Ba5AgAu4 (P4/mmm) | ML-r2SCAN meta-GGA | single-crystal elastic constant C66 14.7 GPa
Sb3Mn2Fe (P4/mmm) | ML-r2SCAN meta-GGA | single-crystal elastic constant C66 44.6 GPa
Nd3Co3Cu (Cmcm) | ML-r2SCAN meta-GGA | single-crystal elastic constant C66 24.0 GPa
Y2RhPd3Ga4 (P-4m2) | ML-r2SCAN meta-GGA | single-crystal elastic constant C66 41.1 GPa
Zr2Zn2Sn (Pmmm) | ML-r2SCAN meta-GGA | single-crystal elastic constant C66 82.4 GPa
Ca4Ir3C5 (C2/m) | ML-r2SCAN meta-GGA | single-crystal elastic constant C66 17.2 GPa
Ni2NbGa (P4/mmm) | ML-r2SCAN meta-GGA | single-crystal elastic constant C66 71.5 GPa
BaLaAu3 (Cmcm) | ML-r2SCAN meta-GGA | single-crystal elastic constant C66 20.1 GPa